Approximate values from a learned model for real and hypothetical materials.

ML-r²SCAN+rVV10 with HSE06 band edges gives TiS2/monolayer MoTe2 (remark: this method failed a lab check) an electron barrier of 1.4 eV.

ML-r2SCAN meta-GGA gives La4Rh3Pt (space group Pmm2) an estimated band gap of 0.0 eV.